Machine-learning estimates, not calculations

We ran surrogate r2SCAN+rVV10 on Fe₂B(001) on CaBr₂(010) (remark: this method failed a lab check: work of separation) and found that its work of separation is 0.7 J/m².
When Fm-3m Co2MnSi(110) on I41/amd Sn(110) is calculated with surrogate r2SCAN+rVV10, the work of separation is 2.4 J/m².
When ZrRu(100) on CoSn₂(110) is calculated with surrogate r2SCAN+rVV10, the work of separation is 3.5 J/m².
When SrHg(100) on VP(101̄0) is calculated with surrogate r2SCAN+rVV10, the work of separation is 1.7 J/m².
When TiAl(001) on SnTe(100) is calculated with surrogate r2SCAN+rVV10 (remark: this method failed a lab check: work of separation), the work of separation is 3.2 J/m².
We ran surrogate r2SCAN+rVV10 on Ir(110) on GdTaO₄(001) (remark: this method failed a lab check: work of separation) and found that its work of separation is 1.8 J/m².
When SrAg₅(101̄0) on TiRu(110) is calculated with surrogate r2SCAN+rVV10, the work of separation is 2.5 J/m².
When Au(111) on RbLuS₂(0001) is calculated with surrogate r2SCAN+rVV10 (remark: this method failed a lab check: work of separation), the work of separation is 0.4 J/m².
We ran surrogate r2SCAN+rVV10 on Mo(110) on VS₄(111̄) (remark: this method failed a lab check: work of separation) and found that its work of separation is 3.1 J/m².
When PtGe(011) on K₂PtS₂(011) is calculated with surrogate r2SCAN+rVV10 (remark: this method failed a lab check: work of separation), the work of separation is 0.9 J/m².
We ran surrogate r2SCAN+rVV10 on CoCr₂O₄(110) on cubic CdS(110) and found that its work of separation is 1.2 J/m².
When FeRh(100) on Y₂BiO₂(001) is calculated with surrogate r2SCAN+rVV10, the work of separation is 2.6 J/m².
When HgF₂(110) on Sr₂NBr(101̄4) is calculated with surrogate r2SCAN+rVV10, the work of separation is 2 J/m².
When Ti(0001) on Mg₂V₂O₇(010) is calculated with surrogate r2SCAN+rVV10 (remark: this method failed a lab check: work of separation), the work of separation is 3.7 J/m².
We ran surrogate r2SCAN+rVV10 on I-4 Ni3P(110) on Pm-3m Pd3Sn(100) and found that its work of separation is 3 J/m².
When NiGe(101) on GdNbO₄(221̄) is calculated with surrogate r2SCAN+rVV10 (remark: this method failed a lab check: work of separation), the work of separation is 1.2 J/m².
We ran surrogate r2SCAN+rVV10 on ZrTe₂(0001) on CsGeI₃(112̄0) (remark: this method failed a lab check: work of separation) and found that its work of separation is 0.2 J/m².
When ScPt₃(111) on Na₃As(0001) is calculated with surrogate r2SCAN+rVV10 (remark: this method failed a lab check: work of separation), the work of separation is 1.2 J/m².
When TiGa₃(112) on CuBS₂(101) is calculated with surrogate r2SCAN+rVV10 (remark: this method failed a lab check: work of separation), the work of separation is 1.6 J/m².
We ran surrogate r2SCAN+rVV10 on La(001)/Si-terminated W5Si3-type W₅Si₃(110) (remark: this method has passed no lab check, and failed one on pairs that react) and found that its work of separation is 2.7 J/m².
When Ba₂ZnSb₂(010) on KAlF₄(001) is calculated with surrogate r2SCAN+rVV10, the work of separation is 0.4 J/m².
When Cu(111) on Se(101̄0) is calculated with surrogate r2SCAN+rVV10 (remark: this method failed a lab check: work of separation), the work of separation is 1.4 J/m².
When AlB₂(101̄2) on Sr(101̄0) is calculated with surrogate r2SCAN+rVV10, the work of separation is 2.1 J/m².
When TiAl₃(001) on SrNb₂O₆(010) is calculated with surrogate r2SCAN+rVV10 (remark: this method failed a lab check: work of separation), the work of separation is 1.8 J/m².
We ran surrogate r2SCAN+rVV10 on ThIr₅(101̄0) on Pt₂Si₃(0001) and found that its work of separation is 4.1 J/m².
We ran surrogate r2SCAN+rVV10 on CuPd(110)/Si-terminated X1 oxyorthosilicate-type La₂SiO₅(010) (remark: this method failed a lab check: a work of adhesion's change between two substrates) and found that its work of separation is 1 J/m².
We ran surrogate r2SCAN+rVV10 on Zr₅Ge₃(101̄0) on HfMo₂(100) and found that its work of separation is 4 J/m².
When HgPo(100) on Hf₃AlN(010) is calculated with surrogate r2SCAN+rVV10, the work of separation is 3 J/m².
We ran surrogate r2SCAN+rVV10 on Nb₅Si₃(110) on SrBi₂O₄(100) (remark: this method failed a lab check: work of separation) and found that its work of separation is 1.6 J/m².
When PtCoO₂(0001) on LaNbO₄(010) is calculated with surrogate r2SCAN+rVV10 (remark: this method failed a lab check: work of separation), the work of separation is 2 J/m².
We ran surrogate r2SCAN+rVV10 on TiB(210) on TaN(112̄0) (P6̄2m) and found that its work of separation is 3.4 J/m².
When BiO₂(100) on FeP₂(010) is calculated with surrogate r2SCAN+rVV10, the work of separation is 3.1 J/m².